Output of a DFT surrogate for materials that may not exist (not first-principles results):

With ML-r2SCAN+SOC, we obtain for NaSbO₂F₂ in P2₁/c, #14 a valence spin splitting coefficient α of 0.0000 eV Å.